Values estimated by a neural network for real and hypothetical materials

C₃₀F₂₂N₂O₆ (space group P1̄, no. 2)
functional: ML-r2SCAN+rVV10
hole eff. mass: 8.4 m_e

TiTe₂O₆ (space group P6̄2m, no. 189)
functional: ML-r²SCAN
estimated band gap: 2.79 eV

CaMg₂P₂ (space group P6₃/mmc, no. 194), Li incorporated on the Mg sublattice (Li_{Mg}), growth conditions giving the lowest defect formation energy
functional: ML-r2SCAN with HSE06 band edges
remark: further charges may be stable
defect formation energy with E_F halfway between the VBM and CBM: 0.16 eV

PrAl₇N₈ (space group Cm, no. 8), vacancy on the Al sublattice (V_{Al})
functional: ML-HSE
remark: further charges may be stable; 4f levels left out
donor level (0/+1) above E_v: 1.13 eV

Ca₄Ag₂Bi₃O₉ (space group P1, no. 1)
functional: ML-HSE06+D3
estimated band gap: 0.79 eV

SiAs4O12 (space group Cmmm), (021) surface, from the bulk band edges
functional: ML-r²SCAN
ionization potential: 8.79 eV

CuZn(110) coating on CaTiO₃(100)
functional: ML-r2SCAN+rVV10
remark: this method failed a lab check
interfacial work of separation: 0.84 J/m²

BaSrMn₂O₆ (space group P6₃/mmc, no. 194)
functional: ML-r2SCAN+U
formation energy: -2.55 eV/atom